## DyH2(110)/Ge(111) contact
ML-r²SCAN+rVV10 with HSE06 band edges results
remark: this method failed a lab check; 4f levels left out
hole barrier: 0.10 eV

## rhombohedral Mg2V2C in R-3m
ML-r2SCAN results
spin polarisation at Fermi level: -3 %

## monoclinic Pb2AgCl5 in C2/c
ML-r²SCAN+rVV10 results
highest phonon frequency: 230 cm-1

## LiNaCrO4 in P3m1
ML-r²SCAN shifted to the HSE06 gap results
refractive index at 589 nm: 1.97